These calculated values have been blurred a little, so none is exact

Calculations on the -2 state of S interstitial in rhombohedral LaAlO3 with approximate HSE06 yield a hopping barrier for long-range diffusion (in all three dimensions) of 2.09 eV. Calculations on diffusing Mg interstitials [+2] in bixbyite Y2O3 with approximate r2SCAN yield a rate-limiting migration barrier (in all three dimensions) of 1.06 eV. With approximate HSE06, we obtain for Ta on interstitial sites [0] in SiC [P63mc] (4H, unpaired electrons: 1) an energy barrier for diffusion (excluding formation) (within the (0 0 1) plane) of 2.13 eV. With approximate r2SCAN, we obtain for Mg_int^+2 in SnO (tetragonal) (remark: r2SCAN's barrier changed by +0.50 eV from the smaller supercell to the larger, so it may not be converged in the cell's size) a migration enthalpy (in all three dimensions) of 1.22 eV. With approximate r2SCAN, we obtain for the 0 state of interstitially diffusing C in bulk 2H-MoS2 a rate-limiting migration barrier (within the (0 0 1) plane) of 2.88 eV. With approximate r2SCAN, we obtain for interstitially diffusing Li [+1] in In2O3 [Ia-3] (bixbyite) a migration energy (in all three dimensions) of 0.32 eV. Calculations on C migration by the vacancy mechanism in BeO [P63mc] (wurtzite, on O's site, paired with a vacancy of O, charge 0) with approximate HSE06 yield a migration barrier (within the (0 0 1) plane) of 3.13 eV. Calculations on interstitially diffusing C in the +4 charge state in Al2O3 [R-3c] (corundum) with approximate HSE06 (remark: r2SCAN's barrier changed by +0.65 eV from the smaller supercell to the larger, so it may not be converged in the cell's size) yield a migration barrier (in all three dimensions) of 4.22 eV. Calculations on Y_Zr bound to a nearest-neighbour Zr vacancy in the -5 charge state in ZrO2 [P42/nmc] (tetragonal) with approximate r2SCAN (remark: r2SCAN's barrier changed by -0.88 eV from the smaller supercell to the larger, so it may not be converged in the cell's size; The guest and the vacancy have formal charges of one sign, so they may repel, and be kept together only by the definition; With this defect the whole of the smaller supercell can distort from the tetragonal structure, and fall in r2SCAN by 0.9 eV; The lowest form's or the saddle's largest moves, in the smaller cell and then in HSE06, add up to over 0.8 Å, so HSE06's value is less sure) yield a migration energy (within the (0 0 1) plane) of 3.5 eV. Calculations on F migration by the vacancy mechanism in HfSiO4 [I41/amd] (zircon-type, on O's site, paired with a vacancy of O, charge +3) with approximate r2SCAN (remark: The guest and the vacancy have formal charges of one sign, so they may repel, and be kept together only by the definition; The r2SCAN search in 324 sites also met a path whose top is at only about 1.7 eV) yield a migration barrier (in all three dimensions) of 2 eV. Calculations on Sn_Al bound to a nearest-neighbour Al vacancy with charge -2 in AlAs (zinc-blende) with approximate r2SCAN yield a diffusion barrier (in all three dimensions) of 2.21 eV. Calculations on Zn migration by the vacancy mechanism in AlN [P63mc] (wurtzite, on Al's site, paired with a vacancy of Al, charge -4) with approximate HSE06 (remark: The guest and the vacancy have formal charges of one sign, so they may repel, and be kept together only by the definition) yield a rate-limiting migration barrier (within the (0 0 1) plane) of 2.08 eV. With approximate r2SCAN, we obtain for mobile interstitial N in charge state +1 in CaF2 (fluorite-type, unpaired electrons: 2) an energy barrier for diffusion (excluding formation) (in all three dimensions) of 0.68 eV. Calculations on interstitial Ni atoms in charge state 0 in ZrSiO4 (zircon-type) with approximate r2SCAN yield an energy barrier for diffusion (excluding formation) (along [0 0 1]) of 0.16 eV. With approximate r2SCAN, we obtain for the 0 state of diffusing Pd interstitials in BN (zinc-blende) a kinetic barrier to long-range diffusion (in all three dimensions) of 2.03 eV. Calculations on Mo migration by the interstitial mechanism in YF3 [Pnma] (orthorhombic, charge +2, unpaired electrons: 2) with approximate HSE06 yield an activation energy for migration (along [0 1 0]) of 2.25 eV.